Calculated results with some random noise added

Q: What does approximate HSE give for a nearest-neighbor La(Hf)–Sr(Hf) pair in m-HfO2 (remark: the host may rearrange around La_Hf–Sr_Hf(0); the host may rearrange around La_Hf–Sr_Hf(-1))?
A: The trap level Et − Ev (0/−1) is 0.64 eV.

Task: estimate the approximate HSE result for a V(O) center in α-Al2O3 (space group R-3c).
Answer: trap level Et − Ev (+2/+1) 3.6 eV